Machine-learning estimates, not calculations

- monoclinic HfO2, nearest-neighbour pair of one Ni atom in an interstitial position and C substituting for Hf: surrogate HSE06 (remark: shallow levels aren't counted) +4/+3 level, VBM-referenced 0.17 eV